Estimates for ideal, clean interfaces

{"formula": "Im-3m Ta(110) on Fd-3m TiW(111) [bcc (111)]", "xc": "ML-r²SCAN+rVV10", "work of separation [J/m²]": 4.61}
{"formula": "Pt (111) [Fm-3m]/NbIr (100) [P4/mmm] junction", "xc": "ML-r²SCAN+rVV10", "work of separation [J/m²]": 5.3}
{"formula": "Cu3Al (001) [Pmmn]/ZrB2 (0001) [P6/mmm] junction", "xc": "ML-r²SCAN+rVV10", "work of separation [J/m²]": 3.92}
{"formula": "LaCuO3 (11-20) [R-3c]/YPt2 (110) [Fd-3m] junction", "xc": "ML-r²SCAN+rVV10", "work of separation [J/m²]": 3.61}
{"formula": "SnWO4 (010) [Pnna]/ZnSnF6 (01-12) [R-3] junction", "xc": "ML-r²SCAN+rVV10", "work of separation [J/m²]": 0.36}
{"formula": "Pt2Si3 (0001) [P63/mmc]/Pd3Sn (111) [Pm-3m] junction", "xc": "ML-r²SCAN+rVV10", "work of separation [J/m²]": 2.84}
{"formula": "AgIn5Se8 (001) [P-42m]/CrN (100) [Fm-3m] junction", "xc": "ML-r²SCAN+rVV10", "work of separation [J/m²]": 0.79}
{"formula": "B6P (01-12) [R-3m]/InN (10-10) [P63mc] junction", "xc": "ML-r²SCAN+rVV10", "work of separation [J/m²]": 2.93}
{"formula": "ZrGe (001) [Pnma]/TiB2 (0001) [P6/mmm] junction", "xc": "ML-r²SCAN+rVV10", "work of separation [J/m²]": 3.99}
{"formula": "film of Ni (111) on TiSi (110)", "xc": "ML-r²SCAN+rVV10", "remark": "this method has passed no lab check, and failed one on pairs that react", "work of separation [J/m²]": 3.87}
{"formula": "FeNi (001) [P4/mmm]/YAg (110) [Pm-3m] junction", "xc": "ML-r²SCAN+rVV10", "work of separation [J/m²]": 2.73}
{"formula": "Pt (110) [Fm-3m]/Sr2Ru3O10 (100) [C2/m] junction", "xc": "ML-r²SCAN+rVV10", "work of separation [J/m²]": 1.86}
{"formula": "F-43m ThNiSn(110) on Imma Ca3GeO(121)", "xc": "ML-r²SCAN+rVV10", "work of separation [J/m²]": 1.71}
{"formula": "NiSi2 (110) [Fm-3m]/AgCuS (110) [Cmcm] junction", "xc": "ML-r²SCAN+rVV10", "remark": "this method failed a lab check: work of separation", "work of separation [J/m²]": 1.49}
{"formula": "B13C2 (0001) [R-3m]/TaSi2 (0001) [P6422] junction", "xc": "ML-r²SCAN+rVV10", "work of separation [J/m²]": 3.55}
{"formula": "P63/mmc Ho(0001) on Im-3m Na(110)", "xc": "ML-r²SCAN+rVV10", "work of separation [J/m²]": 1.04}